Surrogate-model predictions for known or invented materials (not calculations)

Task: estimate the ML-r2SCAN meta-GGA result for SrPd2As2 in R3 (remark: without LO-TO splitting).
Answer: maximum zone-center phonon frequency (no LO-TO splitting) 221 cm⁻¹

Task: estimate the ML-r²SCAN0 result for Te3IrS2O6 in Pbca, #61 (remark: without LO-TO splitting).
Answer: maximum zone-center phonon frequency (no LO-TO splitting) 923 cm⁻¹

Q: What does ML-r²SCAN+rVV10 give for RbEr2Ag3Te5 in Cmcm, #63 (remark: without LO-TO splitting)?
A: The maximum zone-center phonon frequency (no LO-TO splitting) is 155 cm⁻¹.

Q: What does ML-r²SCAN+U give for BaNi3(BO3)4 in C2, #5 (remark: without LO-TO splitting)?
A: The maximum zone-center phonon frequency (no LO-TO splitting) is 1322 cm⁻¹.